Properties predicted by machine learning for known or invented materials

We ran ML-r²SCAN on tetragonal intermetallic Y3ZrZn4 in P4/mmm and found that its bulk modulus is 74 GPa. We ran ML-HSE06 on orthorhombic AsTeCl in Pnma and found that its predicted band gap is 1.46 eV. When the ML HfSe2/Al (110) interface is calculated with ML-r2SCAN+rVV10 with HSE06 band edges (remark: this method failed a lab check), the electron barrier is 0.20 eV. When tetragonal yttrium niobate in I41/amd is calculated with ML-r²SCAN, the electron effective mass is 1.01 electron masses. We ran ML-HSE06 on a learned potential's paths on Lu vacancy hopping in tetragonal lutetium bismuth oxide (LuBiO4) in I41/a (ion charge: 2, path: the easiest) and found that its migration barrier is 2.63 eV. We ran ML-r²SCAN on Ca5Sn5PtRh4 in I4/mcm and found that its formation energy is -0.77 eV per atom. When the (001) surface of ZrHfO4 in I41/a is calculated with ML-RPBE, the adsorption energy of O by RPBE is 2.55 eV. We ran ML-r²SCAN on a-HfSiO4 with a crystalline Mo3AlN4 metal gate, with 4.5 interfacial O atoms per nm² (remark: a learned potential made the glass; this method failed a lab check) and found that its effective work function is 5.16 eV. We ran ML-r2SCANh on RbLa5O5Te3 in P4/nmm and found that its formation energy is -3.11 eV per atom. When a (20-25) slab of rhombohedral platinum arsenide (PtAs3) in R-3m is calculated with ML-r2SCAN+rVV10, the work function is 4.87 eV. We ran ML-r2SCAN+rVV10 with HSE06 band edges on the ML InSe/Ru (10-11) interface (remark: this method failed a lab check) and found that its electron barrier is 0.98 eV. When Ra2Y3P3O14 in P-1 is calculated with ML-r2SCAN, quasi-harmonic to first order, the mean linear thermal expansion at 300 K by r2SCAN is 9.5 10⁻⁶/K. When a WC (10-10) contact on CdCl2 (0001) is calculated with ML-r2SCAN+rVV10 with HSE06 band edges (remark: this method failed a lab check), the electron barrier is 1.55 eV. When non-crystalline Zr0.53Cu0.21Al0.2B0.06 is calculated with ML-r²SCAN (remark: a learned potential made the glass), the density is 6.11 g/cm³. We ran ML-r²SCAN on monoclinic thallium lead zirconium oxide (Tl2Pb2ZrO5) in C2/m (T/K = 300) and found that its isotopically pure lattice thermal conductivity is 1.59 W/(m K). We ran ML-r²SCAN on V2C on ZnO(10-10) and found that its interface energy is 0.50 J/m². When Ga0.81Al0.19O1.5 glass is calculated with ML-r²SCAN (remark: a learned potential made the glass), the formation energy is -2.41 eV/atom. When tetragonal intermetallic Ag4Zn3Ga in P4/mmm is calculated with ML-r²SCAN, the predicted band gap is 0.00 eV. When η-carbide Ni3Mo3C is calculated with ML-r²SCAN (remark: without LO-TO splitting), the highest zone-center phonon is 628 cm⁻¹. We ran ML-r2SCAN+rVV10 on Nb2AlC (10-10) deposited on SrS2 (001), coincidence cell 2 (remark: this method failed a lab check) and found that its work of separation is 2.17 J/m². We ran ML-HSE06 on tetragonal platinum tin telluride (PtSnTe4) in I4mm and found that its predicted band gap is 0.00 eV. We ran ML-HSE06 on Si0.27Sb0.25Te0.19Se0.29 glass (remark: a learned potential made the glass) and found that its predicted gap without tail states is 1.76 eV. We ran ML-r2SCAN+U on tetragonal barium nickel palladium fluoride (BaNi2PdF10) in I-42d and found that its hole mass is 14.2 m_e. When Zn21Ge9N2O36 in P63mc is calculated with ML-r²SCAN, the mean lattice thermal conductivity with one isotope of each element at 300 K by the Boltzmann equation in r2SCAN is 9.4 W/(m K). When hexagonal barium rhodium antimonide (Ba6RhSb2) in P-62m is calculated with ML-r²SCAN, the plasma frequency is 1.26 eV. We ran ML-HSE06 on a P vacancy in monoclinic calcium gallium phosphide (Ca3Ga2P4) in C2/c (remark: further charges may be stable) and found that its transition level above valence band (+1/0) is 0.76 eV. We ran ML-HSE06+SOC on the InxGa1−xAs (x = 0.625)/Hg0.4375Zn0.5Mg0.0625Se0.8125Te0.1875 interface on a (110) GaAs substrate (remark: this method failed a lab check) and found that its electron barrier from the first layer into the second is -0.13 eV. When orthorhombic InZrY3Sb5As in Pmn21 is calculated with ML-r2SCAN+rVV10, the predicted band gap is 0.00 eV. When the ML MoSi2N4/Ir (110) interface is calculated with ML-r2SCAN+rVV10 with HSE06 band edges (remark: this method failed a lab check), the electron barrier is 0.28 eV. We ran ML-r²SCAN on a (11-2) slab of monoclinic barium hafnium technetium oxide (Ba2HfTcO6) in P21/c and found that its ionization energy is 4.23 eV. We ran ML-HSE06+SOC on the AlAs1−xSbx (x = 0.75)/In0.25Al0.375Ga0.375Sb interface on a (001) InP substrate (remark: this method failed a lab check) and found that its electron barrier from the first layer into the second is 0.02 eV. When rhombohedral Ba6CaSnB6O18 in R-3 is calculated with ML-r2SCANh (remark: without LO-TO splitting), the highest zone-center phonon is 1335 cm⁻¹.